Machine-learning estimates for materials that may not exist:

ML-HSE06 run on LaNb(AsO4)2(SeO4) [Cc] finished: estimated band gap Eg = 4.53 eV
ML-r²SCAN+rVV10 run on amorphous Sb46Ge13Te41 (remark: a learned potential made the glass) finished: elastic modulus (E) = 25.4 GPa